crystal & space group & case & functional & remark & result \\
\hline
Nd3InS6 & Pnnm & - & ML-HSE & 4f levels left out & estimated band gap 1.61 eV \\
ZnSn2 & P-3m1 & - & ML-PBEsol + SOC & - & resistivity at 300 K 10.3 μΩ cm \\
periclase (magnesium monoxide) & - & substitutional nitrogen impurity at the oxygen site, at the defect's most favorable μ limit & ML-r2SCAN with HSE06 band edges & further charges may be stable & formation energy with Fermi level in mid gap 1.12 eV \\
Mg2TiGeN4 & Pmn2_1 & - & ML-r2SCANh & without LO-TO splitting & top optical phonon 804 cm⁻¹ \\
CaY4ReIr2AlH24 & R3m & - & ML-HSE & - & estimated band gap 2.85 eV \\
BaSr2Zn3C4S2N12 & Pc & - & ML-r2SCANh & - & static permittivity 9.3 \\
HfGeO4(001)–Fe(110) interface & - & - & ML-r2SCAN+rVV10 with HSE06 band edges & - & electron barrier 2.04 eV \\
a-Ge31Te60Se9 (at.%) & - & - & an ML model of a learned potential & - & density 5.16 g/cm³ \\